Within ML-r2SCAN meta-GGA, glassy silicon boron aluminum oxynitride (B/(Si+B+Al) = 0.19, Al/(Si+B+Al) = 0.13, N/(N+O) = 0.71) (remark: a learned potential made the glass) is found to have a static dielectric constant ε0 of 7.27.
Within ML-r2SCAN meta-GGA, glassy Hf0.72Sc0.16Ta0.12O1.98 (remark: a learned potential made the glass) is found to have a static dielectric constant ε0 of 19.6.
Within ML-r2SCAN meta-GGA, amorphous Hf49Ni39Li12 oxynitride with 24% N (remark: a learned potential made the glass) is found to have a static dielectric constant ε0 of 18.8.
Within ML-r2SCAN meta-GGA, amorphous Zr72Ta18Hf10 oxide (remark: a learned potential made the glass) is found to have a static dielectric constant ε0 of 22.9.
glassy Ge0.29Sb0.26Se0.42S0.03 was studied in ML-r2SCAN meta-GGA (remark: a learned potential made the glass), where its static dielectric constant ε0 equals 23.8.
glassy aluminum silicon oxynitride (Si/(Al+Si) = 0.35, N/(N+O) = 0.22) was studied in ML-r2SCAN meta-GGA (remark: a learned potential made the glass), where its static dielectric constant ε0 equals 7.8.
glassy Hf0.68B0.2Ge0.12O1.9 was studied in ML-r2SCAN meta-GGA (remark: a learned potential made the glass), where its static dielectric constant ε0 equals 14.3.
Within ML-r2SCAN meta-GGA, glassy Ti0.32Pt0.13Sb0.11S0.44 (remark: a learned potential made the glass) is found to have a static dielectric constant ε0 of 24.9.